Predictions of a model fitted to DFT (not first-principles results):

[ML-r2SCAN+rVV10] amorphous Te64Co36 oxide (remark: a learned potential made the glass): mass density = 5.5 g cm⁻³
[ML-r2SCAN+rVV10] glassy In20Sn8.4W5.3Ga1.4O64.9 (remark: a learned potential made the glass): mass density = 6.8 g cm⁻³
[ML-r2SCAN+rVV10] glassy Al22Y18O60 (remark: a learned potential made the glass): mass density = 4.2 g cm⁻³
[ML-r2SCAN+rVV10] glassy Zr28.2Y6.2O65.6 (remark: a learned potential made the glass): mass density = 5.5 g cm⁻³
[ML-r²SCAN] melt-quenched amorphous cobalt-tungsten-zinc (72 at.% Co, 14 at.% W and 14 at.% Zn) (remark: a learned potential made the glass): mass density = 10.8 g cm⁻³
[ML-r2SCAN+rVV10] glassy Ge28.7Hf4.7O66.7 (remark: a learned potential made the glass): mass density = 4.3 g cm⁻³
[ML-r2SCAN+rVV10] amorphous Zn70Al30 oxide (remark: a learned potential made the glass): mass density = 4.7 g cm⁻³
[ML-r2SCAN+rVV10] glassy Sn14.1Zn10.6Al8.6In5.9O60.7 (remark: a learned potential made the glass): mass density = 5.8 g cm⁻³
[ML-r²SCAN] melt-quenched amorphous yttrium-tantalum-phosphorus (54 at.% Y, 31 at.% Ta and 15 at.% P) (remark: a learned potential made the glass): mass density = 7.3 g cm⁻³
[ML-r2SCAN+rVV10] glassy Sr40.8Al8.4O45.7N5.1 (remark: a learned potential made the glass): mass density = 4.3 g cm⁻³
[ML-r2SCAN+rVV10] glassy zinc-silicon-tellurium-selenium (43 at.% Zn, 9 at.% Si, 27 at.% Te and 21 at.% Se) (remark: a learned potential made the glass): mass density = 5.0 g cm⁻³
[ML-r2SCAN+rVV10] glassy germanium-tellurium-selenium (20 at.% Ge, 25 at.% Te and 55 at.% Se) (remark: a learned potential made the glass): mass density = 4.6 g cm⁻³